ML-DFT (r2SCAN) predicts that LiLuTi2O6 (Pmc21) has a static relative permittivity of 36.0.

ML-hybrid DFT (HSE06) gives Ba6CaNi2W3O18 (I4/m) a predicted electronic band gap of 4.33 eV.

ML-r²SCAN+U gives Ba2V3W2O15 (Pmn21) a mh of 12.7 m₀.

ML-DFT (r2SCAN) predicts that the (20-1) facet of Ca7La4Ni6 (C2/m) has a surface energy per unit area of 0.51 J/m².

ML-DFT (r2SCAN) predicts that the (10-10) surface of Zr5Al3 (P6122) has a surface energy per unit area of 1.88 J/m².

ML-hybrid DFT (HSE06) predicts that Sr-site Tb (TbSr) in Sr4SbAsO (I4mm) (remark: further charges may be stable; 4f levels left out) has a donor level (1+/0) above Ev of 1.75 eV.

ML-r²SCAN+rVV10 with HSE06 band edges gives P-6m2 MoC(10-10) on F-43m LuNiSb(110) (remark: this method failed a lab check) an n-type Schottky barrier height of 0.10 eV.

ML-DFT (r2SCAN) predicts that the (10-14) facet of CaTiO3 (R-3) (from the bulk band edges) has an ionization potential (IP) of 6.80 eV.

ML-DFT (r2SCAN) predicts that K4NiNp3O12 (Im-3m) has a mh of 22.2 m₀.

ML-DFT (r2SCAN) predicts that NiAs3Ir3RuRh5 (R-3m) has a bulk modulus B of 256 GPa.

ML-DD-RSH-CAM gives O on N's site in Sr7LiAl3N8 (P-1) (remark: further charges may be stable) a donor level (1+/0) above Ev of 3.23 eV.

ML-r²SCAN on a learned potential's paths gives Bi vacancy diffusion in KBiP4O12 (P21/c) (ion charge: 3, path: the easiest) a barrier height for migration of 2.44 eV.

ML-r²SCAN+rVV10 predicts that the (011) surface of Sr2ZrSe4 (Pbam) (from the bulk band edges) has an ionization potential (IP) of 4.65 eV.

ML-DFT (r2SCAN) gives LaZr7 (Fm-3m) a shear elastic modulus of 27.4 GPa.

ML-HSEsol predicts that NaCa24Sb6Br29 (C2/m) has a predicted electronic band gap of 1.57 eV.

ML-DFT (r2SCAN) gives Mg4RuGa (C2/c) a predicted electronic band gap of 0.00 eV.